Estimates, from a fitted model

For each compound: ML-estimated energy gap [electron-volts]; ML-estimated average atomic volume [Å³]
La2TiCuO6 | 1.7 12.16
MoS4 | 1.7 22.7
Si7INF4 | 1.8 19.65
AlP2 | 1.4 17.67
Na0.9Ag0.1AlSe2 | 3.2 25.3
Cd0.9Zn0.1Se | 1.8 27.5
Ta2Cr3BrO12 | 1.9 15.81
LuFe0.8Mn0.2O3 | 1.7 11.41
AgBi(AsSe3)2 | 1.0 25.1
Al2RuC4Cl5.6Br1.4O4 | 3.3 23.4
Cs2Ga0.1Ge0.9Se3 | 2.2 37.3
Al0.02In0.98As | 0.44 27.8
SiPr2O5 | 5.8 14.37
GdK3O8V2 | 3.6 16.47
Rb3Er(AsS4)2 | 2.3 28.7
Cs2LiGaO3 | 4.5 18.32
EuI1.8F0.2 | 2.9 36.6
WS1.23Se0.77 | 1.9 18.72
Ca2MnGeO6 | 2.0 10.52
Ba2FeSbO6 | 2.1 13.40
SrSnGeO5 | 4.3 13.48
Cs4(ZrSe5)3 | 1.8 32.0
Fe(NWS)2 [No. 12] | 1.1 13.55
ScH3 | 2.4 7.72
Rb3B6H12O4Br | 5.9 12.63
CrPO3 | 2.8 11.78
Ba2Mg0.99Cl0.01Ge2O7 | 5.3 16.31
CsIn5Se6 | 1.7 30.2
KTbGeSe4 [No. 4] | 2.2 28.5
NdTmSe3 | 1.6 25.6
Sm2SiSe5 | 1.8 24.4
La2BaMnO5 | 2.7 15.83